Compound; Space group; System; Theory; Remark; Result
hexagonal Nd4InC2Mo; P-6m2; -; ML-r2SCAN; -; plasma frequency 2.7 eV
Na2AuSb; Cmcm; Na vacancy; ML-HSE06; further charges may be stable; transition level above valence band (0/-1) 0.0 eV